Crystal	Symmetry	Case	Functional	Formation energy [eV]
aluminum vanadium oxide (AlVO3)	P-1, triclinic	v_V (q = 0) defect, V-rich	ML-r²SCAN+rVV10	4.67
SrAsCl5	Pbcm, orthorhombic	V_Cl (q = 0) defect, Cl-rich	ML-r2SCAN	2.41
KGaTeS	I212121, orthorhombic	V_K (q = 0) defect, K-rich	ML-r²SCAN+rVV10	3.56
aluminum silver phosphide (AlAgP2)	Pbcm, orthorhombic	V_Ag (q = 0) defect, Ag-rich	ML-r2SCAN	0.59
CaPdPtGa2 intermetallic	P4/nmm, tetragonal	V_Ga (q = 0) defect, Ga-rich	ML-r2SCAN	1.63
Ti6Si9Ni4Ge5	P21/m, monoclinic	V_Ge (q = 0) defect, Ge-rich	ML-r2SCAN	0.76
Tl3BiTe	P4/nmm	neutral Te vacancy, Te-rich	ML-r2SCAN	1.74
Mo2FeC2	P4/mbm	neutral Fe vacancy, Fe-rich	ML-r2SCAN	1.01
Ag4MgGe2S7	Cc, monoclinic	V_Mg (q = 0) defect, Mg-rich	ML-r2SCAN	4.57
cobalt nickel gold nitride (CoNi2AuN)	P4/mmm, tetragonal	V_N (q = 0) defect, N-rich	ML-r2SCAN	0.80
PdCu9Al8 intermetallic	P2/c, monoclinic	V_Cu (q = 0) defect, Cu-rich	ML-r2SCAN	0.24
zirconium titanium nitride (Zr3TiN5)	Cmc21, orthorhombic	V_N (q = 0) defect, N-rich	ML-r2SCAN	3.08